Within ML-r2SCAN shifted to the HSE06 gap, CuHVO4 (R-3, rhombohedral) is found to have a double refraction for 589 nm light of 0.061.
Within ML-r2SCAN+rVV10 shifted to the HSE06 gap, InAsS4 (P-1, triclinic) is found to have a double refraction for 589 nm light of 0.212.
Within ML-r2SCAN shifted to the HSE06 gap, Cu3V2O9(O2) (C2/m, monoclinic) is found to have a double refraction for 589 nm light of 0.88.
Within ML-r2SCAN+rVV10 shifted to the HSE06 gap, C8H16NbF6N4O4Zn (P2/c, monoclinic) is found to have a double refraction for 589 nm light of 0.166.
Within ML-r2SCAN+rVV10 shifted to the HSE06 gap, C10H8F4O6Mn (C2/c, monoclinic) is found to have a double refraction for 589 nm light of 0.193.
NbICl3 (Immm, orthorhombic) was studied in ML-r2SCAN+rVV10 shifted to the HSE06 gap, where its double refraction for 589 nm light equals 0.58.
Within ML-r2SCAN+U+rVV10 shifted to the HSE06 gap, KBeBr3 (Pnma, orthorhombic) is found to have a double refraction for 589 nm light of 0.0168.
Within ML-r2SCAN+rVV10 shifted to the HSE06 gap, Se22H16N2O8 (Pmmm) is found to have a double refraction for 589 nm light of 0.56.